Surrogate-model predictions

[ML-predicted HSE06] 3C-carborundum [F-43m], sulfur–manganese defect pair (S_C–Mn_i): binding energy of the complex (S_C^{••} + Mn_i^{••} ⇌ (S_C-Mn_i)^{••••}, > 0 is attractive) = -2.21 eV
[surrogate r2SCAN] monoclinic hafnium(IV) oxide [P2_1/c], vacancy-mediated arsenic diffusion on the oxygen sublattice, 1+ charge state: migration barrier = 2.83 eV
[estimated HSE06] A-lanthanum sesquioxide, gallium–hafnium defect pair (Ga_La–Hf_La): binding energy of the complex (Ga_La^{•} + Hf_La^{•} ⇌ (Ga_La-Hf_La)^{••}, > 0 is attractive) = 0.16 eV
[ML-estimated HSE06] wurtzite GaN [P63mc], Hf on Ga's site next to Lu on Ga's site: binding energy of the complex (Hf_Ga^{•} + Lu_Ga^{×} ⇌ (Hf_Ga-Lu_Ga)^{•}, > 0 is attractive) = 0.07 eV
[ML-predicted r2SCAN] zinc blende indium monophosphide [F-43m], gold interstitial migration, 1- charge state: migration barrier = 0.71 eV
[ML-predicted r2SCAN] corundum aluminum(III) oxide [R-3c], yttrium interstitial migration, 3+ charge state: migration barrier = 3.82 eV
[surrogate HSE06] rutile tin(IV) oxide, fluorine–titanium defect pair (F_O–Ti_Sn): binding energy of the complex (neutral pair from neutral constituents, > 0 is attractive) = 0.26 eV
[ML-predicted HSE06] alpha-quartz silicon(IV) oxide, tellurium–copper defect pair (Te_O–Cu_i) (remark: shallow levels aren't counted): (+2/+1) charge transition level above the VBM = 1.25 eV
[surrogate HSE06] monoclinic zirconium(IV) oxide [P2_1/c], magnesium–vacancy defect pair (Mg_Zr–V_Zr) (remark: shallow levels aren't counted): (0/−2) charge transition level above the VBM = 1.63 eV
[estimated HSE06] ordered Hf0.5Zr0.5O2 [Pc], lanthanum–vacancy defect pair (La_Hf–V_Zr), chemically ordered alloy: binding energy of the complex (La_Hf′ + V_Zr^{×} ⇌ (La_Hf-V_Zr)′, > 0 is attractive) = 1 eV
[ML-HSE06] rhombohedral perovskite lanthanum aluminium oxide, tantalum–vacancy defect pair (Ta_La–V_O) (remark: shallow levels aren't counted): (−1/−2) charge transition level below the CBM = 0.21 eV
[estimated HSE06] diamond-cubic germanium [Fd-3m], potassium–potassium defect pair (K_i–K_i): binding energy of the complex (Fermi level at the valence band maximum, > 0 is attractive) = -0.15 eV
[ML-HSE06] wurtzite aluminium nitride, iron–scandium defect pair (Fe_Al–Sc_Al): binding energy of the complex (Fe_Al^{•} + Sc_Al^{×} ⇌ (Fe_Al-Sc_Al)^{•}, > 0 is attractive) = 0.12 eV